| compound | space group | case | method | remark | result |
|---|---|---|---|---|---|
| HfZrOx glass (Hf:Zr = 80:20) | - | - | ML-r2SCAN+rVV10 | a learned potential made the glass | Young's modulus 149 GPa |
| In₀.₄₇Ga₀.₄₂Ti₀.₁₁O₁.₅₅₅ glass | - | - | ML-r2SCAN+rVV10 | a learned potential made the glass | density 5.94 g/cm³ |
| orthorhombic BaCa₃V₄Bi₄O₂₀ | Pnma | at 300 K | ML-r2SCAN | - | isotopically pure lattice thermal conductivity 1.00 W/(m K) |
| largely disordered Al3Cd on amorphous ZrO2 with 2 O/nm² between them | - | - | ML-r2SCAN | a learned potential made the glass; this method failed a lab check | effective work function 3.53 eV |
| tetragonal sodium lead oxide Na₂Pb₂O₃ | P4₂/nmc | - | ML-r2SCAN | - | mean lattice thermal conductivity with one isotope of each element at 300 K by the Boltzmann equation in r2SCAN 1.98 W/(m K) |
| YIn₃ on top of Ga₂AsP (001) | - | - | ML-r2SCAN with HSE06 band edges | this method failed a lab check | electron barrier 0.75 eV |
| Cu (100)/monolayer SnSe contact | - | - | ML-r2SCAN+rVV10 | - | unrelaxed work of separation 1.19 J/m² |
| tetragonal Cu₂ZnSiTe₄ (001) covered by B1 KF (100) | - | - | ML-r2SCAN+rVV10 with HSE06 band edges | - | valence offset (film less substrate) -4.69 eV |